compound, space group, method, remark, result
K0.5Na0.5NbO3/BiAlO3 on NdGaO3(001), -, an ML model of a dielectric-dependent hybrid+SOC, this method failed a lab check, CBM of BiAlO3 relative to K0.5Na0.5NbO3 0.3 eV
MgCuBiS3(113) surface, P21/m, ML-r2SCAN, -, IP 4.4 eV